Output of a DFT surrogate (not simulated directly):

Crystal; Space group; System; Functional; Migration energy barrier [eV]
Y3RhPt2Zn2Sn; Amm2; Pt vacancy diffusion, path: the easiest; ML-r2SCAN on a learned potential's paths; 1.60
Y3Ni8Cu; R3m; Cu migration by the vacancy mechanism, path: the easiest; ML-r2SCAN on a learned potential's paths; 1.14
TiC; Fm-3m; Ti hopping between interstitial positions, ion charge: 3, path: the easiest; ML-r2SCAN on a learned potential's paths; 1.24
Li4NiHfO6; C2; O vacancy diffusion, ion charge: -2, path: the easiest; ML-HSE06 on a learned potential's paths; 1.14
Y3AlAs4; P-43m; Y hopping between interstitial positions, ion charge: 3, path: the easiest; ML-r2SCAN+rVV10 on a learned potential's paths; 1.04
BeGaAlSiN4; I-4; Al vacancy diffusion, ion charge: 1, path: the easiest; ML-r2SCAN on a learned potential's paths; 2.74
half-Heusler LiBeAs; -; Be vacancy diffusion, ion charge: 1, path: the easiest; ML-HSE06 on a learned potential's paths; 1.29
Y2Si2O7; Fd-3m; O vacancy diffusion, ion charge: -2, path: the easiest; ML-r2SCAN on a learned potential's paths; 0.75
Li14Mn2O9; P-3; Li vacancy diffusion, ion charge: 1, path: the easiest; ML-HSE06 on a learned potential's paths; 0.61
HoP3O9; P21/m; Ho hopping between interstitial positions, ion charge: 3, path: the easiest; ML-HSE06 on a learned potential's paths; 2.15
TeMoPb5O11; C2/m; O vacancy diffusion, ion charge: -2, path: the easiest; ML-r2SCAN on a learned potential's paths; 0.67
Li2InGaHg3S7; Pmm2; Li migration by the interstitial mechanism, charge: 1, path: the easiest; ML-r2SCAN+rVV10 on a learned potential's paths; 0.45
AgBi(CO3)2; C2/c; Bi vacancy diffusion, ion charge: 1, path: the easiest; ML-HSE06 on a learned potential's paths; 1.96
BeS; F-43m; S vacancy diffusion, ion charge: -2, path: the easiest; ML-r2SCAN on a learned potential's paths; 2.48
C38H38O4; P-1; H vacancy diffusion, ion charge: 3, path: the easiest; ML-r2SCAN+U on a learned potential's paths; 0.72
NiLi7; P-6m2; Li vacancy diffusion, path: the easiest; ML-r2SCAN on a learned potential's paths; 0.12